{"compound": "Ca6CoN5", "space_group": "#193", "method": "ML-r2SCAN and HSE06", "highest longitudinal-optic (LO) polar mode frequency [cm^-1]": 748}
{"compound": "W2AgF8", "space_group": "#1", "method": "ML-r2SCAN+U+rVV10 and HSE06", "highest longitudinal-optic (LO) polar mode frequency [cm^-1]": 670}
{"compound": "MgCdGe2P4", "space_group": "#194", "method": "ML-r2SCAN and r2SCAN+rVV10", "highest longitudinal-optic (LO) polar mode frequency [cm^-1]": 412}
{"compound": "Ca2ZnInH2C4N5", "space_group": "#11", "method": "ML-r2SCAN+rVV10 and r2SCAN", "highest longitudinal-optic (LO) polar mode frequency [cm^-1]": 2946}
{"compound": "PrV2AsO9", "space_group": "#20", "method": "ML-DFT-r2SCAN", "highest longitudinal-optic (LO) polar mode frequency [cm^-1]": 1043}
{"compound": "BiNiO(AsO4)", "space_group": "P21/c", "method": "ML-r2SCAN+U and HSE06", "highest longitudinal-optic (LO) polar mode frequency [cm^-1]": 888}
{"compound": "Cu3TaTe3S", "space_group": "#160", "method": "ML-r2SCAN and r2SCAN+rVV10", "highest longitudinal-optic (LO) polar mode frequency [cm^-1]": 404}
{"compound": "Ga2TiO4(OH)2", "space_group": "#15", "method": "ML-DFT-r2SCAN", "highest longitudinal-optic (LO) polar mode frequency [cm^-1]": 3729}
{"compound": "N24H20BRb", "space_group": "I-42m", "method": "ML-r2SCAN+rVV10 and r2SCAN", "highest longitudinal-optic (LO) polar mode frequency [cm^-1]": 3768}
{"compound": "Ra2MgAu3F15", "space_group": "I4/mcm", "method": "ML-r2SCAN and HSE06", "highest longitudinal-optic (LO) polar mode frequency [cm^-1]": 652}
{"compound": "PtGe2S6", "space_group": "#12", "method": "ML-r2SCAN and r2SCAN+rVV10", "highest longitudinal-optic (LO) polar mode frequency [cm^-1]": 380}
{"compound": "BiAl2Se4", "space_group": "#126", "method": "ML-r2SCAN+rVV10 and r2SCAN", "highest longitudinal-optic (LO) polar mode frequency [cm^-1]": 424}
{"compound": "Ag2CdPbSe2S2", "space_group": "#1", "method": "ML-r2SCAN and r2SCAN+rVV10", "highest longitudinal-optic (LO) polar mode frequency [cm^-1]": 319}
{"compound": "Sr5(AsO4)3F", "space_group": "P63/m", "method": "ML-DFT-r2SCAN", "highest longitudinal-optic (LO) polar mode frequency [cm^-1]": 880}
{"compound": "Rb2ZrH6", "space_group": "#225", "method": "ML-DFT-r2SCAN", "highest longitudinal-optic (LO) polar mode frequency [cm^-1]": 1477}
{"compound": "HgCd2Se3", "space_group": "Cc", "method": "ML-r2SCAN+rVV10 and r2SCAN", "highest longitudinal-optic (LO) polar mode frequency [cm^-1]": 199}
{"compound": "SrLaLiTe2S", "space_group": "#63", "method": "ML-r2SCAN+rVV10 and r2SCAN", "highest longitudinal-optic (LO) polar mode frequency [cm^-1]": 370}
{"compound": "HfBPO5", "space_group": "#152", "method": "ML-DFT-r2SCAN", "highest longitudinal-optic (LO) polar mode frequency [cm^-1]": 1257}
{"compound": "LaScO3", "space_group": "#161", "method": "ML-PBEsol+U", "highest longitudinal-optic (LO) polar mode frequency [cm^-1]": 668}
{"compound": "Nb2Co2AlP", "space_group": "#122", "method": "ML-DFT-r2SCAN", "highest longitudinal-optic (LO) polar mode frequency [cm^-1]": 408}
{"compound": "MgSc2S4 thiospinel", "method": "ML-DFT-r2SCAN", "highest longitudinal-optic (LO) polar mode frequency [cm^-1]": 413}
{"compound": "Al12H8I2MnN4", "space_group": "Pnnm", "method": "ML-r2SCAN+rVV10 and HSE06", "highest longitudinal-optic (LO) polar mode frequency [cm^-1]": 2011}
{"compound": "Fr2Pd3Se4", "space_group": "Fddd", "method": "ML-r2SCAN and r2SCAN+rVV10", "highest longitudinal-optic (LO) polar mode frequency [cm^-1]": 243}
{"compound": "Na9Sr4Np4S3N11", "space_group": "#221", "method": "ML-DFT-r2SCAN", "highest longitudinal-optic (LO) polar mode frequency [cm^-1]": 685}